Machine-learning estimates for possibly hypothetical materials (not first-principles results)

* CdSe(0001)/ScPd₂Ga interface: ML-DFT (r2SCAN) specific interface energy γ_i -0.4 J m-2
* Sc3In2CuSi4O14 in Fdd2: ML-hybrid DFT (HSE06) high-frequency dielectric constant ε_∞ 3.7
* Os(0001)–anatase-type TiO₂(101) interface: ML-r2SCAN+rVV10 with HSE06 band edges φ_Bn 0.3 eV
* Ba₈Ca₁₁Sn₁₁Ru₂O₃₂ in Pcca: ML-hybrid DFT (HSE06) high-frequency dielectric constant ε_∞ 4.6
* La₂Y₈Sc₅Si₁₂ in I4/mcm: ML-DFT (r2SCAN) modulus of rigidity (G) 52 GPa
* CaOs₇Zr₁₂O₃₂ in Cm: ML-HSE06+D3 estimated VBM–CBM gap 2.5 eV
* amorphous Al49Si31Y20 oxide: an ML model of a learned potential mass density (ρ) 3.2 g/cm3
* β-AlIn₀.₂₅Ga₀.₇₅O₃/β-Al₁.₅In₀.₂₅Ga₀.₂₅O₃ interface, pseudomorphic on β-Al₀.₂₅In₀.₂₅Ga₁.₅O₃(010): an ML model of a dielectric-dependent hybrid with spin–orbit coupling (remark: this method failed a lab check) band offset VBM(first layer) − VBM(second layer) 0.1 eV